Calculated results with some random noise added

## wurtzite GaN, B_Ga-Ga_i pair
approximate HSE06 results
remark: the host may rearrange around B_Ga–Ga_i(-1)
0/-1 level, VBM-referenced: 3.42 eV

## wurtzite AlN, Zr_Al-N_i pair
approximate HSE06 results
CBM-referenced depth of ε(+1/0): 3.76 eV